{"compound": "BeIr2Al3", "space_group": "P4/mmm", "method": "ML-r²SCAN", "remark": "probably metallic, and in good metals electrons carry most of the heat", "minimum lattice contribution to the thermal conductivity [W m-1 K-1]": 1.3}
{"compound": "CoAg3(NbO4)4", "space_group": "Pm", "method": "ML-r2SCAN+U", "minimum lattice contribution to the thermal conductivity [W m-1 K-1]": 1.1}
{"compound": "YZn12", "space_group": "I4/mmm", "method": "ML-r²SCAN", "remark": "probably metallic, and in good metals electrons carry most of the heat", "minimum lattice contribution to the thermal conductivity [W m-1 K-1]": 1.0}
{"compound": "Sr3Ta14MnN21", "space_group": "C2/c", "method": "ML-r²SCAN", "remark": "probably metallic, and in good metals electrons carry most of the heat", "minimum lattice contribution to the thermal conductivity [W m-1 K-1]": 1.4}